# Neural-network predictions for possibly hypothetical materials

With ML-r²SCAN, we obtain for AgAuBr6Pd (P4_2nm) an effective mass of a hole (m*_h) of 1.53 mₑ.
With ML-r2SCAN+rVV10, we obtain for C15H10Br2O2Se (Cmcm) an effective mass of a hole (m*_h) of 4.6 mₑ.
With ML-r2SCAN+rVV10, we obtain for Br4LiPbRb (Imma) an effective mass of a hole (m*_h) of 1.65 mₑ.
With ML-r2SCAN+rVV10, we obtain for Ag2Cl9Rb3U (C2/m) an effective mass of a hole (m*_h) of 3.19 mₑ.
With ML-r²SCAN, we obtain for LuNa5O16W4 (Fdd2) an effective mass of a hole (m*_h) of 12.7 mₑ.
Calculations on ZrSe2IBr (P-1) with ML-r2SCAN+rVV10 yield an effective mass of a hole (m*_h) of 1.86 mₑ.
Calculations on Bi2O5Ra2 (P2_1/c) with ML-r2SCAN, averaged at 300 K, over all directions yield an average effective mass of holes of 1.77 mₑ.
With ML-r2SCAN+rVV10, we obtain for RaAg2SiTeSe3 (P1) an effective mass of a hole (m*_h) of 0.41 mₑ.
With ML-r²SCAN, we obtain for NaAgPaS3 (Cmcm) an effective mass of a hole (m*_h) of 26.9 mₑ.
With ML-r²SCAN, we obtain for Mg3NbO5 (P1) an effective mass of a hole (m*_h) of 6.5 mₑ.
Calculations on Mg3N3Sc (P6_3/mmc) with ML-r²SCAN yield an effective mass of a hole (m*_h) of 1.23 mₑ.
With ML-r2SCAN+rVV10, we obtain for C2H6CuISe (P2_1/c) an effective mass of a hole (m*_h) of 4.8 mₑ.
Calculations on Au2CuF6O (Pnnm) with ML-r²SCAN yield an effective mass of a hole (m*_h) of 7.2 mₑ.
With ML-r2SCAN+rVV10, we obtain for C18H14FNO4 (P2_1) an effective mass of a hole (m*_h) of 12.0 mₑ.
Calculations on Na2TaNbO6 (P21212) with ML-r²SCAN yield an effective mass of a hole (m*_h) of 4.6 mₑ.
With ML-r²SCAN, we obtain for RbKCrO4 (P21/m) an effective mass of a hole (m*_h) of 8.4 mₑ.
With ML-r2SCAN+U+rVV10, we obtain for F10MgMn2Tl2 (P-1) an effective mass of a hole (m*_h) of 6.1 mₑ.
With ML-r²SCAN, we obtain for Ga4Hf5O16 (C2/m) an effective mass of a hole (m*_h) of 3.8 mₑ.
Calculations on BaHfO6Y2 (R3) with ML-r²SCAN yield an effective mass of a hole (m*_h) of 3.9 mₑ.
With ML-r²SCAN, we obtain for La2O5Os (I4/m) an effective mass of a hole (m*_h) of 6.2 mₑ.
With ML-r2SCAN+rVV10, we obtain for Al9GaIn4N14 (P-1) an effective mass of a hole (m*_h) of 1.85 mₑ.
Calculations on Br2FrH (R-3m) with ML-r2SCAN+rVV10 yield an effective mass of a hole (m*_h) of 2.34 mₑ.
Calculations on Ag2RhV2S6 (P-1) with ML-r²SCAN yield an effective mass of a hole (m*_h) of 3.5 mₑ.
With ML-r²SCAN, we obtain for C30H38N6O4 (P-42m) an effective mass of a hole (m*_h) of 9.9 mₑ.